junction between β-In₀.₅Al₁.₅O₃ and β-Al₀.₂₅In₀.₅Ga₁.₂₅O₃ grown on β-Al₀.₂₅In₀.₅Ga₁.₂₅O₃(2̄01) by an ML model of a dielectric-dependent hybrid with spin–orbit coupling (remark: this method failed a lab check) → valence band lineup (β-Al₁.₅In₀.₅O₃ measured from β-Al₀.₂₅In₀.₅Ga₁.₂₅O₃) -0.42 eV
Sc (I4/mmm), dilute Ir solute by ML-DFT (r2SCAN) → heat of solution ΔH_sol from the pure element -1.75 eV